# Output of a DFT surrogate (not simulated directly)

Task: estimate the ML-r²SCAN+rVV10 result for a neutral S vacancy in MgZrS3 in R-3 (S-rich).
Answer: formation energy 4.20 eV

Task: estimate the ML-HSEsol result for NaHfO(PO4) in C2/c.
Answer: predicted band gap 6.59 eV